Approximate values from a learned model (not calculations).

Calculations on a Tb dopant on a Sc site in Cu3ScYSbSe6 (No. 3) (in the growth limit that most favours this defect) with ML-r2SCAN+rVV10 with HSE06 band edges (remark: further charges may be stable) yield a midgap formation energy of 0.17 eV. With ML-DFT (r2SCAN), we obtain for CsTi3O(PO4)(P2O7)2 (Cm) a rigidity modulus of 47.2 GPa. Calculations on the (1 1 1) WTaSi4 surface (No. 123) with ML-DFT (r2SCAN) yield an E_surf of 2.42 J/m^2. With ML-DFT (r2SCAN), we obtain for the (2 1 0) InNiSr surface (No. 62) a WF of 3.09 eV. Calculations on Pd2CoV3 (No. 65) with ML-DFT (r2SCAN) yield a bulk modulus K of 169 GPa. Calculations on Co2Nb2Ti (No. 166) with ML-r2SCAN, quasi-harmonic to first order yield an average linear CTE at room temperature (r2SCAN) of 7.7 ×10⁻⁶ K⁻¹. Calculations on the interface of β-(Al0.75Ga0.25)2O3 with β-AlGaO3 (substrate: β-Al0.25Ga1.75O3(−201)) with an ML model of a dielectric-dependent hybrid+SOC (remark: this method failed a lab check) yield a valence band lineup (first layer measured from the second layer) of -0.17 eV. With ML-DFT (r2SCAN), we obtain for Sn3Zn2Ca3 (No. 63) a bulk resistivity at room temperature of 63 μΩ-cm.